Approximate values from a learned model for known or invented materials

Q: What does ML-r2SCAN give for the calcium scandium germanide CaSc₂Ge₂ (No. 139)?
A: The estimated band gap is 0.00 eV.

Task: estimate the ML-r2SCAN result for the manganese barium fluoride MnBa₂F (No. 74).
Answer: estimated band gap 0.00 eV

Q: What does ML-r2SCAN give for Ca₃Au₃Al₈ intermetallic (No. 12)?
A: The estimated band gap is 0.00 eV.

Q: What does ML-r2SCAN+rVV10 give for Cs3Y2ScSe12 (P63/mmc)?
A: The estimated band gap is 1.17 eV.